About these data: all values are estimated by a machine-learned model of the named method and are neither calculated nor measured. Some random noise has been added.

In surrogate DFT-HSE06, the binding energy Eb (neutral defects, isolated defects minus complex) associated with Bi on Si's site next to interstitial H in zinc-blende SiGe (F-43m, an ordered alloy) is 0.2 eV.
For a substitutional F impurity paired with interstitial Fe in diamond cubic silicon, we find the surrogate DFT-HSE06 binding energy (positive if they attract) (between neutral defects) to be 2.75 eV.
If you need the association energy (isolated defects minus complex) for neutral pair from neutral constituents for the Pd(i)–Na(Ge) center in diamond-cubic germanium (Fd-3m, No. 227), surrogate DFT-HSE06 gives about 2.21 eV.
For the pairing energy (energy released on pairing) for neutral pair from neutral constituents of the Li_Si–W_i pair in zinc-blende GeSi (atomically ordered alloy), surrogate DFT-HSE06 yields 2.29 eV.
The surrogate DFT-HSE06 prediction for the complex binding energy for neutral defects (energy cost of separating the pair) of an interstitial vanadium atom paired with a substitutional oxygen dopant in Si-I is 2.60 eV.
The surrogate DFT-HSE06 result for the trapping energy (energy released when the neutral cluster binds one more neutral interstitial) of interstitial Na trapped by a vacancy decorated with two Te on adjacent substitutional sites in elemental silicon (Si) is 1.8 eV.
